Estimates, from a fitted model

For each compound: ML-estimated volume per atom [Å³]; ML-estimated compression modulus [gigapascals]; ML-estimated shear modulus [GPa]; ML-estimated Young's modulus [GPa]
Tb4Y3Ge4 | 25 72 49 120
B₁₁Ce₂O₂₅Tl₂ | 11.8 71 41 100
Nd₂O₆TaTl | 15.3 109 47 120
Cl₈CrSb₂ (C2/c) | 27 14.8 9 21
FeAs2IO7 | 14.8 54 28 73
InLiN₂Sr | 14.1 96 70 160
MgBi (P63mc) | 30 34.3 14 36
BrCa₁₂KO₂₆S₂Si₄ | 14.0 86 37 90